Estimates, from a fitted model

# ML-estimated band gap [eV]; ML-estimated enthalpy of formation from the elements [eV/atom]
Sc0.1HgBi1.9Te4 | 0.27 -0.23
GaAsSe | 1.5 -0.53
Cd3SbSe4F | 1.9 -0.78
BaNaF3 | 10.1 -3.71
ZnW0.8Mo0.2O4 | 3.4 -2.08
DyTlS2 | 2.0 -1.66
FeBiS3O9 | 2.6 -1.41
KCl5O3 | 2.8 -0.44
Cu2.1Zn1.04Ge0.48Ga0.336Si0.144Se4 | 1.5 -0.49
Ce0.97Nd0.03O2 | 3.2 -3.80
Sr0.85Cd0.15Se | 3.0 -2.05
CsPb1.9Pd0.1F5 (#140) | 3.7 -2.45
KHgP (#194) | 0.51 -0.39
Al2Si2O7 | 8.3 -3.27
MgTa2S6 | 1.2 -1.20
AlPSSe3 | 2.5 -0.58